Estimates, from a fitted model

Summary
HIr
ML-estimated formation energy: 0.17 eV/atom
Summary
K$_{1.97}$Tl$_{0.03}$Ag$_2$GeSe$_4$
ML-estimated band gap: 2.1 eV
Summary
Ca3Sn0.4Al2.6Se8 (Pnma)
ML-estimated band gap: 2.6 eV
Summary
Ca$_{1.008}$Mg$_{0.9446}$Co$_{0.0394}$Fe$_{0.005}$Mn$_{0.003}$C$_2$O$_6$ [R-3]
ML-estimated total thermal conductivity: 2.2 W/(m K)
Summary
NaCd$_2$HSe$_2$O$_7$
ML-estimated mean atomic volume: 14.51 Å^3
Summary
Fe$_4$AlO$_3$
ML-estimated indentation hardness: 2.66 GPa
Summary
K$_{0.9}$Rb$_{0.1}$MnF$_3$
ML-estimated band gap: 7.4 eV
Summary
lithium scandium bromide
ML-estimated band gap: 4.7 eV